# Approximate values from a learned model for real and hypothetical materials (not simulated directly)

ML-r2SCAN with HSE06's shift gives a-Ga–Ge–Sb–S (22 at.% Ga, 12 at.% Ge, 23 at.% Sb and 43 at.% S) (remark: a learned potential made the glass; this method failed a lab check) an estimated Eg (Tauc) of 0.8 eV.

ML-r2SCAN+rVV10 predicts that a-ZrLaHfOx (Zr:La:Hf = 78:16:6) (remark: a learned potential made the glass) has a modulus of elasticity of 128 GPa.

ML-HSE06 predicts that Ga2Sr3O6 [C2/c] has an estimated band-gap energy of 4.4 eV.

ML-r2SCAN gives AuPd5V2 [Cmmm] a G-modulus of 74 GPa.